Ag2MnGeS4 (#31), (0 1 0)-oriented surface by ML-DFT-r2SCAN -> VBM depth below vacuum 5.59 eV
NbBi2 (#12) by ML-DFT-r2SCAN -> ΔH_f -0.04 eV atom⁻¹
AuAsOS (#6), (0 1 1)-oriented surface by ML-DFT-r2SCAN -> E_surf 0.19 J/m2
Lu15AlO16Se8 (#85) by ML-DFT-r2SCAN -> modulus of elasticity in shear 56 GPa
LiNH2SO3 (#29) by ML-r2SCANh (remark: without LO-TO splitting) -> highest optical phonon frequency at Γ 3510 cm-1
tetragonal CoSn2(101) covered by tetragonal AgAlTe2(110) by ML-r2SCAN+rVV10 (remark: this method failed a lab check) -> interface separation energy 0.77 J/m2
LiGa2AsS2 (I-4m2) by ML-DFT-r2SCAN -> incompressibility 57 GPa
germanium dioxide (GeO2) (#136), substitutional C impurity at the O site (C_O) by ML-r2SCAN with HSE06 band edges (remark: further charges may be stable) -> acceptor ionization energy (0/-1) 2.23 eV